Calculated results with some random noise added

A complex of O at a N site and O replacing a N atom in wurtzite GaN was studied in approximate HSE06, where its binding energy (positive if they attract) (Fermi level at the conduction band's bottom) equals -0.36 eV. Ta substituting for Zr beside C in place of one O atom in monoclinic ZrO2 was studied in approximate HSE06 (remark: the host may rearrange around C_O–Ta_Zr(+7); C_O–Ta_Zr(+7) may not be converged; C_O(+6) may not be converged), where its energy gain upon C_O(+6) + Ta_Zr(+1) → C_O–Ta_Zr(+7) equals -0.8 eV. Within approximate HSE06, C on the O site next to La in place of one Hf atom in polar orthorhombic HfO2 is found to have a binding energy for all-neutral constituents of 3.2 eV. Mg on B's site next to Mg on B's site in cubic BN was studied in approximate HSE06, where its binding energy when E_F lies at mid-gap equals -0.82 eV.